PbZrO3(100) covered by NiSi2(110)
functional: ML-r2SCAN+rVV10
interface dipole: 0.66 eV

R-3c AlF3(10-14) on R-3m SrCN2(01-12)
functional: ML-r2SCAN+rVV10
interface dipole: 3.49 eV

Fm-3m Pt(110) on Ia-3 Lu2O3(110)
functional: ML-r2SCAN+rVV10
interface dipole: 2.20 eV

Ba2PCl(10-14) covered by CuAl2(110)
functional: ML-r2SCAN+rVV10
interface dipole: 2.29 eV

HgCdO2(11-1) covered by As2Te3(001), lattice match 2
functional: ML-r2SCAN+rVV10
interface dipole: 0.19 eV

cubic C(100) covered by CaSe(100)
functional: ML-r2SCAN+rVV10
interface dipole: -2.20 eV

cubic CsPbBr3(110) covered by In2Se3(10-10)
functional: ML-r2SCAN+rVV10
interface dipole: 0.13 eV

CaF2(111) covered by PbSe(111), lattice match 2
functional: ML-r2SCAN+rVV10
interface dipole: 0.21 eV

AgAlTe2(101) covered by LiZnP(110)
functional: ML-r2SCAN+rVV10
interface dipole: -0.62 eV

BiTaO4(100) covered by NiB(010)
functional: ML-r2SCAN+rVV10
interface dipole: 0.39 eV

SrMg2As2(0001) covered by PdCoO2(0001)
functional: ML-r2SCAN+rVV10
interface dipole: 1.87 eV

CuInSe2(110) covered by RuSb2(010)
functional: ML-r2SCAN+rVV10
interface dipole: -0.21 eV

ScAl3N4(010) [wurtzite (11-20)] covered by Na(110)
functional: ML-r2SCAN+rVV10
interface dipole: -0.03 eV

MgSb2O6(101) covered by AlGaAs2(100) [zincblende (110)]
functional: ML-r2SCAN+rVV10
interface dipole: -0.49 eV

CaF2(111) covered by CoPt(100), lattice match 2
functional: ML-r2SCAN+rVV10
interface dipole: 1.01 eV

SrCO3(101) covered by TmOI(001)
functional: ML-r2SCAN+rVV10
interface dipole: -0.09 eV